{"formula": "Mg7Hg4Zn4SnS16", "sg": "I-4", "case": "(101) surface", "xc": "ML-DFT (r2SCAN)", "E_surf [J/m2]": 0.46}
{"formula": "Ag3AuIn", "sg": "P21/m", "case": "(010) surface", "xc": "an ML model of the study of adsorption in HSE06+D4 (starting from r2SCAN's structures)", "ΔE_H* (HSE06+D4) [eV]": 0.09}
{"formula": "Ba3La5Ho10Au6", "sg": "C2/m", "xc": "ML-DFT (r2SCAN)", "ΔE_f [eV per atom]": -0.44}
{"formula": "a-Al23.1Ca12La9.3O44.9N10.5", "xc": "ML-r2SCAN+rVV10", "remark": "a learned potential made the glass", "formation energy per atom (E_form) [eV per atom]": -2.95}
{"formula": "amorphous phosphorus-selenium-sulfur (3 at.% P, 9 at.% Se and 88 at.% S)", "xc": "ML-r2SCAN+rVV10", "remark": "a learned potential made the glass", "formation energy per atom (E_form) [eV per atom]": 0.04}
{"formula": "Cs2SrCaI6", "sg": "P42/mmc", "xc": "ML-r2SCAN+rVV10", "conduction-band effective mass [m_e]": 0.60}
{"formula": "tetragonal BeFe2C2", "sg": "I4/mmm", "case": "(110)-oriented surface", "xc": "ML-DFT (r2SCAN)", "work function Φ [eV]": 4.73}
{"formula": "Ir2NbAl", "sg": "P4/mmm", "case": "(110) surface", "xc": "ML-DFT (r2SCAN)", "DFT-r2SCAN adsorption energy of atomic hydrogen [eV]": -0.85}
{"formula": "TaC(100)–1L-PtSe2 interface", "xc": "ML-r2SCAN+rVV10", "work of adhesion W_adh for rigid separation [J/m2]": 1.10}
{"formula": "cubic Mn4ScGd3O14", "sg": "Fd-3m", "case": "(211)-oriented surface", "xc": "ML-DFT (r2SCAN)", "E_surf [J/m2]": 1.74}
{"formula": "triclinic V2Sr2O7", "sg": "P-1", "case": "O_i", "xc": "ML-hybrid DFT (HSE06)", "remark": "further charges may be stable", "donor level (+/0) above E_v [eV]": 1.39}
{"formula": "Mn7Nb7In4BC14", "sg": "P-4m2", "xc": "ML-DFT (r2SCAN)", "ω_p [eV]": 2.22}
{"formula": "ferroelectric orthorhombic HfO2(110)/KF(100) heterointerface", "xc": "ML-r2SCAN+rVV10 with HSE06 band edges", "valence-band offset (HfO2 minus KF) [eV]": 2.98}
{"formula": "UTi2O6", "sg": "C2/m", "case": "(001) surface", "xc": "an ML model of the study of adsorption in HSE06+D4 (starting from r2SCAN's structures)", "E_ads of H2O (HSE06+D4) [eV]": -0.93}
{"formula": "Sr5Ga6O14", "sg": "P21/c", "case": "Li on Sr's site, in the growth that favours it most", "xc": "ML-r2SCAN with HSE06 band edges", "remark": "further charges may be stable", "defect formation enthalpy with the Fermi energy at midgap [eV]": 0.82}
{"formula": "rhombohedral Sn4CdGe3Se11", "sg": "R-3c", "case": "(12-32)-oriented surface", "xc": "ML-r2SCAN+D4", "work function Φ [eV]": 5.07}